compound  symmetry  system  method  remark  result
La0.5Bi0.5ScO3/K0.5Ag0.5NbO3 on La0.5Bi0.5In0.5Lu0.5O3(001)  -  -  an ML model of a dielectric-dependent hybrid+SOC  this method failed a lab check  electron barrier from the first layer into the second -1.54 eV
Sr4As2O  I4/mmm  (001) surface  ML-r²SCAN+rVV10  -  ionization potential 3.19 eV
Ag2Hf(PO4)2  Cmcm  -  ML-DFT-r2SCAN  -  mean electron mass 0.55 electron masses
MnCr2Se4  C2/m  (310) surface, from the bulk band edges  ML-DFT-r2SCAN  -  ionization potential 5.36 eV
MgPd₈Pt₂(2 0 -3)  #12  -  ML-DFT-r2SCAN  -  surface energy 1.65 J/m²
amorphous Hf₀.₇₆Mg₀.₂₄O₀.₇N₀.₇  -  -  ML-r²SCAN+rVV10  a learned potential made the glass  density 8.83 g/cm³
interface of In₀.₃₇₅Ga₀.₆₂₅As₀.₁₂₅Sb₀.₈₇₅ with Al₀.₄₃₇₅Ga₀.₅₆₂₅As₀.₅Sb₀.₅ grown on InP(001)  -  -  ML-HSE06+SOC  this method failed a lab check  electron barrier from the first layer into the second 0.30 eV
Ba2GaGe2  Cmcm  (001) surface  ML-DFT-r2SCAN  -  work function 2.13 eV
NiSb₂F₁₂  #2  nickel vacancy diffusion, ion charge: 2, path: the easiest  ML-r²SCAN+rVV10 on a learned potential's paths  -  migration barrier 1.78 eV
CaMg₃O₄(0 0 1)  #65  -  an ML model of the study of adsorption in HSE06+D4 (starting from r²SCAN's structures)  -  adsorption energy of CO by HSE06+D4 -0.49 eV
NiNb₂O₄(SeO₃)₂(2 2 -1)  #2  from the bulk band edges  ML-r²SCAN+U  -  ionization potential 7.53 eV
interface of AlAs₀.₁₂₅Sb₀.₈₇₅ with In₀.₆₈₇₅Al₀.₃₁₂₅As₀.₁₂₅P₀.₈₇₅ grown on InP(001)  -  -  ML-HSE06+SOC  this method failed a lab check  hole barrier from the first layer into the second 0.83 eV
YLuMg₇Cr₁₄O₃₁  #6  -  ML-DD-RSH-CAM with spin-orbit coupling  -  estimated band gap 4.62 eV
C₈H₈Cu₂N₄O₅Te  #2  -  ML-r²SCAN+rVV10  -  estimated band gap 1.17 eV
Pd₂Ge/Ge(110) interface  -  -  ML-r²SCAN with HSE06 band edges  this method failed a lab check  electron barrier 0.60 eV
Mn₃Ge(1 3 1)  #63  -  ML-DFT-r2SCAN  -  surface energy 1.28 J/m²
Ti₂Ga/Ge(111) interface  -  -  ML-DFT-r2SCAN  -  interface energy 0.38 J/m²
Mn3Rh12Al  P-3m1  -  ML-DFT-r2SCAN  -  plasma frequency 3.43 eV
Au2GaIn4  I-42m  -  ML-r²SCAN+rVV10  -  energy of formation -0.16 eV per atom
CuTe/AlGaN₂(0001) interface  -  -  ML-r²SCAN with HSE06 band edges  this method failed a lab check  electron barrier 1.13 eV
amorphous TiO₂-Lu₂O₃-SiO₂ (molar ratio 61:13:26)  -  -  ML-r²SCAN+rVV10  a learned potential made the glass  formation energy -3.33 eV/atom
cubic PbS(111)/cubic In₂O₃(110) junction  -  -  ML-r²SCAN+rVV10 with HSE06 band edges  -  valence offset (film less substrate) 2.71 eV
MnOF(1 0 0)  #12  from the bulk band edges  ML-r²SCAN+U  -  ionization potential 7.61 eV
Cu₂ZnSiSeS₃  #8  V_{Cu}  ML-DFT-HSE06  further charges may be stable  transition level above valence band (0/-1) 0.11 eV
bilayer V₂AuS₄  -  -  ML-r²SCAN+rVV10  this method failed a lab check  work of separation 0.425 J/m²
BaMg₂Si₂O₇  #122  -  ML-DFT-HSE06  -  estimated band gap 6.25 eV
Ca2SnO4  Cmce  (110) surface, from the bulk band edges  ML-DFT-r2SCAN  -  ionization potential 5.85 eV
Re₃B/CdZnTe₂(110) interface  -  -  ML-r²SCAN with HSE06 band edges  this method failed a lab check  electron barrier 0.37 eV
interface of Al₀.₁₈₇₅Ga₀.₈₁₂₅As₀.₂₅P₀.₇₅ with In₀.₇₅Ga₀.₂₅P grown on GaAs(001)  -  -  ML-HSE06+SOC  this method failed a lab check  hole barrier from the first layer into the second 0.07 eV
tetragonal Ta₄N₅(001) on body-centered cubic Ag₃PO₄(110)  -  -  ML-r²SCAN+rVV10 with HSE06 band edges  this method failed a lab check  electron barrier 0.29 eV
CsAgC20O4F12  C2/c  -  ML-r²SCAN+rVV10  -  mean electron mass 3.3 electron masses
interface of In₀.₆₂₅Al₀.₃₇₅Sb with CdSe grown on GaSb(001)  -  -  ML-HSE06+SOC  this method failed a lab check  hole barrier from the first layer into the second 1.49 eV